Rough figures, taken from calculations and perturbed at random

Formula	Space group	Case	Functional	Remark	Result
hafnium zirconate	Pc, #7	Al<sub>Hf</sub>–V<sub>O</sub>, ordered alloy phase	approximate HSE06	-	transition level above valence band (-1/-3) 5.22 eV
alpha-Al2O3	R-3c	C on Al's site next to Ti on Al's site	approximate HSE06	C_Al–Ti_Al(0) has rearranged away from the named sites	binding energy (positive if they attract) (C_Al(0) + Ti_Al(0) → C_Al–Ti_Al(0)) 1.52 eV
monoclinic hafnium dioxide	-	Sr<sub>Hf</sub>–Li<sub>i</sub>	approximate HSE06	-	binding energy (positive if they attract) (Sr_Hf(-2) + Li_i(+1) → Sr_Hf–Li_i(-1)) 0.5 eV
gallium mononitride	-	Zn<sub>Ga</sub>–F<sub>i</sub>	approximate HSE06	Zn_Ga–F_i can rearrange into a lower defect; F_i can rearrange into a lower defect	binding energy (positive if they attract) (between neutral defects) 1.39 eV
4H-carborundum	-	Cl<sub>C</sub>–O<sub>i</sub>	approximate HSE06	-	binding energy (positive if they attract) (Cl_C(0) + O_i(0) → Cl_C–O_i(0)) 3.09 eV
elemental silicon	-	Te<sub>Si</sub>–C<sub>i</sub>	approximate HSE06	the host may rearrange around Te_Si–C_i(+1); the host may rearrange around Te_Si–C_i(0)	transition level above valence band (+1/0) 1.01 eV